Estimated by a model fitted to DFT

## HfO2 (Pca21), Sr on Hf's site next to interstitial K
ML-hybrid DFT (HSE06) results
pair binding energy (Sr_{Hf}⁰ + Kᵢ⁺¹ -> (Sr_{Hf}-Kᵢ)⁺¹, > 0 is attractive): 0.43 eV

## HfZrO4 (Pc), Ga on Hf's site next to S on O's site, an ordered alloy
ML-predicted hybrid DFT (HSE06) results
pair binding energy (neutral defects, > 0 is attractive): 2.07 eV

## beta-Si3N4 (P63/m), Zr on Si's site next to interstitial Li
ML-estimated hybrid DFT (HSE06) results
remark: shallow levels aren't counted
transition level ε(+1/0) measured from the VBM: 3.63 eV

## diamond cubic Si (Fd-3m), Cr on Si's site next to interstitial N
ML-predicted hybrid DFT (HSE06) results
remark: shallow levels aren't counted
transition level ε(+1/0) measured from the VBM: 0.78 eV

## SiC (silicon carbide) (P6₃mc), migration of the Cr_{Si}–V_{Si} pair, 4H, charge state -1
estimated DFT (r2SCAN) results
migration barrier: 3.92 eV

## β-gallium oxide, N–P complex (Nᵢ–P_{O})
ML-hybrid DFT (HSE06) results
remark: shallow levels aren't counted
transition level ε(+5/+4) measured from the VBM: 0.55 eV

## wurtzite AlN (P63mc), Cl on N's site next to interstitial H
surrogate hybrid DFT (HSE06) results
pair binding energy (Fermi energy at the valence band edge, > 0 is attractive): -0.85 eV

## wurtzite gallium nitride, Cl–Ca complex (ClN–CaGa)
surrogate hybrid DFT (HSE06) results
pair binding energy (Ca_{Ga}⁻¹ + Cl_{N}⁺² -> (Ca_{Ga}-Cl_{N})⁺¹, > 0 is attractive): 1.3 eV

## alpha-quartz silica (P3₂21), H–Sr complex (Hᵢ–Sr_{Si})
ML-estimated hybrid DFT (HSE06) results
pair binding energy (Sr_{Si}⁻¹ + Hᵢ⁺¹ -> (Sr_{Si}-Hᵢ)⁰, > 0 is attractive): 2.88 eV

## InGaZnO4 (P2/m), Ge on Zn's site next to Mg on In's site, an ordered alloy
estimated hybrid DFT (HSE06) results
pair binding energy (Ge_{Zn}⁺² + Mg_{In}⁻¹ -> (Ge_{Zn}-Mg_{In})⁺¹, > 0 is attractive): 0.63 eV

## α-alumina, Sc–Be complex (ScAl–BeAl)
estimated hybrid DFT (HSE06) results
pair binding energy (Fermi energy at the valence band edge, > 0 is attractive): 0.13 eV

## rhombohedral perovskite lanthanum aluminate, Si–In complex (SiLa–InLa)
ML-estimated hybrid DFT (HSE06) results
pair binding energy (In_{La}⁰ + Si_{La}⁻¹ -> (In_{La}-Si_{La})⁻¹, > 0 is attractive): 0.23 eV

## bixbyite indium oxide (Ia3̄), Y–N complex (YIn–NO)
ML-predicted hybrid DFT (HSE06) results
remark: shallow levels aren't counted
transition level ε(+2/+1) measured from the VBM: 1.59 eV